Q: What does ML-r2SCAN give for Mg3In2WO9 (P-3m1)?
A: The high-frequency dielectric constant is 4.29.

Task: estimate the ML-r2SCAN+U result for K2NaFe3F12 (R-3).
Answer: heat of formation -2.82 eV per atom

Q: What does ML-r2SCAN+U give for In2AlMoO6 (R3)?
A: The effective mass (holes) is 5.6 mₑ.

Q: What does ML-DD-RSH-CAM give for a vacant fluorine site (VF) in KPF6 (R-3) (remark: further charges may be stable)?
A: The charge-state transition level (1+/0) referenced to the VBM is 8.46 eV.

Task: estimate the ML-r2SCAN result for a crystalline Mo3AlC4 gate on a-HfO2, interfacial oxygen 7 nm⁻² (remark: a learned potential made the glass).
Answer: unrelaxed work of adhesion 3.10 J m⁻²

Task: estimate the ML-r2SCAN result for the (001) surface of SmPd2Ga2 (I4/mmm).
Answer: r²SCAN adsorption energy of H -0.43 eV

Task: estimate the ML-r2SCAN+rVV10 result for C(0001) (P63/mmc)/RbLaO2(10-14) (R-3m) (remark: this method failed a lab check).
Answer: ideal work of separation 0.36 J m⁻²

Q: What does ML-r2SCAN+rVV10 with HSE06 band edges give for CsN3(110) (I4/mcm) on top of BaMg2Bi2(0001) (P-3m1)?
A: The band offset VBM(CsN3) − VBM(BaMg2Bi2) is -3.40 eV.